Estimates, from a fitted model

For each compound: ML-estimated modulus of rigidity [GPa]; ML-estimated highest phonon frequency [cm⁻¹]; ML-estimated enthalpy of formation [eV per atom]; ML-estimated bulk modulus [GPa]; ML-estimated volume per atom V₀ [Å³]
Ti<sub>3</sub>Si<sub>0.47</sub>Ge<sub>0.53</sub>C<sub>2</sub> 134 682 -0.90 172 12.13
BaDy<sub>2</sub>Al<sub>2</sub>O<sub>7</sub> 96 756 -3.66 162 12.15
BaErPdClO<sub>4</sub> 36.4 682 -2.42 80 16.14
CoBHZnP<sub>2</sub>O<sub>9</sub> 44.5 1953 -2.18 83 10.30
Ni19Ge11.99Si0.01 61 312 -0.32 170 12.42
NaTe<sub>2</sub>CO<sub>6</sub> 19.2 1248 -1.37 36.2 14.19
K<sub>0.92</sub>Rb<sub>0.08</sub>Cl 9.0 160 -2.26 17.9 31.8
SbNF<sub>2</sub> 10.0 1040 -1.24 18.4 16.58